Rough figures, taken from calculations and perturbed at random

## α-GaN, As_N-Ca_Ga complex
approximate HSE06 results
remark: As_N–Ca_Ga can rearrange into a lower defect
energy gain upon As_N(+1) + Ca_Ga(0) → As_N–Ca_Ga(+1): 0.45 eV